According to ML-r2SCAN+U and HSE06, KGa(SO₄)₂ [#1] has an ε(0) of 6.48. At the ML-r2SCAN+U and HSE06 level, Dy2FeO4 [Cmce] shows an ε(0) of 22.9. At the ML-r²SCAN level, monoclinic Sr₂CdWO₆ shows an ε(0) of 23.2. According to ML-r2SCAN+U and HSE06, Bi₂AlVO₆ [#15] has an ε(0) of 44.8. According to ML-r2SCAN+U and HSE06, CaCdFe₈Cu₂O₁₆ [#12] has an ε(0) of 17.3. At the ML-r2SCAN+rVV10 level, BaCdSiS4 [Ama2] shows an ε(0) of 8.8. According to ML-r2SCANh, In₃As₈PS₆ [#2] has an ε(0) of 10.2. According to ML-PBEsol+U, CuRh2BrF6 [P21/m] has an ε(0) of 7.9.